Surrogate-model predictions for materials that may not exist.

According to ML-r2SCAN, SrAu$_{8}$Bi$_{3}$ (space group R3m) has a reflectivity at 650 nm of 59.2 %.

At the ML-r2SCAN level, SV2MgB (space group P4/mmm) shows a reflectivity at 650 nm of 46.0 %.

At the ML-r2SCAN level, CaSc$_{2}$GaNi$_{2}$SbRu (space group R$\bar{3}$m) shows a reflectivity at 650 nm of 48.6 %.

According to ML-r2SCAN, Hf4Al2CH (space group P-3m1) has a reflectivity at 650 nm of 48.4 %.

According to ML-r2SCAN, Pr$_{3}$Pd$_{11}$B$_{4}$ (space group P321) has a reflectivity at 650 nm of 53.1 %.

According to ML-r2SCAN, Ca$_{8}$LaY$_{7}$Al$_{7}$Sn (space group Pmc2$_{1}$) has a reflectivity at 650 nm of 56.3 %.

According to ML-r2SCAN, BaMg$_{2}$Ti$_{10}$In$_{5}$ (space group P4/mmm) has a reflectivity at 650 nm of 55.4 %.

At the ML-r2SCAN level, Pt$_{5}$SiAs (space group P4/mmm) shows a reflectivity at 650 nm of 60.0 %.

At the ML-r2SCAN level, Ti$_{3}$AgAl$_{3}$S$_{2}$ (space group P$\bar{6}$2m) shows a reflectivity at 650 nm of 54.6 %.

According to ML-r2SCAN, AgSn$_{2}$ (space group Fm$\bar{3}$m) has a reflectivity at 650 nm of 79.5 %.

At the ML-r2SCAN level, Ti2NiBi2 (space group C2/m) shows a reflectivity at 650 nm of 50.6 %.

According to ML-r2SCAN, SmNb$_{3}$Cu$_{4}$Ir (space group C2/m) has a reflectivity at 650 nm of 56.8 %.

According to ML-r2SCAN, TiNi$_{2}$RuRh$_{2}$ (space group C2/m) has a reflectivity at 650 nm of 67.7 %.

At the ML-r2SCAN level, Po$_{3}$PtGa$_{3}$Si$_{2}$ (space group P$\bar{6}$2m) shows a reflectivity at 650 nm of 52.5 %.

At the ML-r2SCAN level, VNi$_{8}$Si$_{2}$ (space group Immm) shows a reflectivity at 650 nm of 65.3 %.

According to ML-r²SCAN+rVV10, La3Sb2Se (space group P-3m1) has a reflectivity at 650 nm of 32.5 %.

At the ML-r2SCAN level, Tm$_{2}$Cu$_{3}$Bi$_{3}$Au$_{2}$ (space group I4/mmm) shows a reflectivity at 650 nm of 59.1 %.

According to ML-r2SCAN, Ca$_{4}$La$_{3}$Y$_{3}$Pd$_{2}$Pt$_{2}$ (space group C2/m) has a reflectivity at 650 nm of 59.6 %.

At the ML-r2SCAN level, Sn$_{3}$Al$_{7}$ (space group C2/m) shows a reflectivity at 650 nm of 86.4 %.

At the ML-r2SCAN level, La$_{2}$Au$_{3}$Zn$_{2}$ (space group Cmcm) shows a reflectivity at 650 nm of 62.5 %.

At the ML-r²SCAN+rVV10 level, BaWBi$_{3}$ (space group Pmn2$_{1}$) shows a reflectivity at 650 nm of 48.1 %.

At the ML-r2SCAN level, CaMg$_{9}$Cr$_{4}$Ni$_{8}$Au (space group Pmn2$_{1}$) shows a reflectivity at 650 nm of 60.4 %.

At the ML-r2SCAN level, SrNiRh$_{2}$Zn$_{4}$ (space group R$\bar{3}$m) shows a reflectivity at 650 nm of 60.8 %.

According to ML-r2SCAN, Sr$_{5}$Rh$_{6}$Ga$_{6}$ (space group Im$\bar{3}$m) has a reflectivity at 650 nm of 52.4 %.